Neural-network predictions for possibly hypothetical materials

According to ML-r2SCAN, InGaNi4Ir5Pd5 [P1] has a reflectivity (633 nm) of 69.3 %.
According to ML-r2SCAN, FePdAl [P-62m, hexagonal] has a reflectivity (633 nm) of 58.5 %.
According to ML-r2SCAN, Sr2Au4Mo3Mg [P-4m2] has a reflectivity (633 nm) of 56.7 %.
At the ML-r2SCAN level, ZrCu4Zn4 [I4/mmm] shows a reflectivity (633 nm) of 62.1 %.
At the ML-r2SCAN level, Nb5Mo4Ir [P4/mmm, tetragonal] shows a reflectivity (633 nm) of 64.6 %.
At the ML-r2SCAN level, Ba4Ni2As2Os2Rh7 [Cm] shows a reflectivity (633 nm) of 54.0 %.
According to ML-r2SCAN, ordered La4Si1.5Ge1.5 [C2/m, monoclinic] has a reflectivity (633 nm) of 48.3 %.
According to ML-r2SCAN, CaMgAu [Cmce, orthorhombic] has a reflectivity (633 nm) of 73.6 %.
According to ML-r2SCAN, Ni6CuGa2 [C2/m, monoclinic] has a reflectivity (633 nm) of 63.7 %.
According to ML-r2SCAN, NbCuZn [P-62m] has a reflectivity (633 nm) of 59.3 %.
At the ML-r2SCAN level, TiNi4Ga3 [Im-3m, cubic] shows a reflectivity (633 nm) of 50.0 %.
At the ML-r2SCAN level, ZrTi2Ir2RhW [C2] shows a reflectivity (633 nm) of 57.7 %.
According to ML-r2SCAN, Eu3Dy2Si3 [Fmm2] has a reflectivity (633 nm) of 44.8 %.
According to ML-r2SCAN, Ba2SrMg9 [R-3m] has a reflectivity (633 nm) of 67.3 %.
According to ML-r2SCAN, Zr4Al4Fe3Pd [Cmc21] has a reflectivity (633 nm) of 55.9 %.
According to ML-r2SCAN, Sc3Ir2Ti [P4/mmm] has a reflectivity (633 nm) of 57.0 %.
At the ML-r2SCAN level, ordered Al0.5Ga1.5Zn [P4/mmm, tetragonal] shows a reflectivity (633 nm) of 87.9 %.
At the ML-r2SCAN level, ordered Ba2.5Sr2.5ZnPd2 [Pm-3m, cubic] shows a reflectivity (633 nm) of 55.6 %.
At the ML-r2SCAN level, Ba2Pt4Ga3Ge [P-4m2] shows a reflectivity (633 nm) of 64.5 %.
According to ML-r2SCAN, ScRuPdZn [F-43m] has a reflectivity (633 nm) of 54.3 %.
According to ML-r2SCAN, Co5In [P-62m, hexagonal] has a reflectivity (633 nm) of 66.4 %.
According to ML-r2SCAN+rVV10, Ca2LaRh [Cmcm, orthorhombic] has a reflectivity (633 nm) of 52.6 %.
At the ML-r2SCAN level, ordered Ba0.5Sr0.5Mg2ZnIn2Cu [Cmmm, orthorhombic] shows a reflectivity (633 nm) of 66.7 %.
According to ML-r2SCAN, Y8Ni2C3N3 [C2/m, monoclinic] has a reflectivity (633 nm) of 41.5 %.
According to ML-r2SCAN, YTi2ZnIr [I4mm, tetragonal] has a reflectivity (633 nm) of 53.9 %.
At the ML-r2SCAN level, Si2AgPt5 [Pbam] shows a reflectivity (633 nm) of 56.9 %.
At the ML-r2SCAN level, Zr2TiAuO [P4/mmm, tetragonal] shows a reflectivity (633 nm) of 55.5 %.
At the ML-r2SCAN level, CaCuAg2Al2 [Cmmm, orthorhombic] shows a reflectivity (633 nm) of 60.4 %.
At the ML-r2SCAN level, SrCPtGa2 [Imm2] shows a reflectivity (633 nm) of 50.7 %.
According to ML-r2SCAN, Zr2AsSe [R3m, rhombohedral] has a reflectivity (633 nm) of 52.4 %.
At the ML-r2SCAN level, CaLaInB [F-43m, cubic] shows a reflectivity (633 nm) of 53.8 %.
According to ML-r2SCAN, SrAu4As3 [P4/mmm, tetragonal] has a reflectivity (633 nm) of 49.4 %.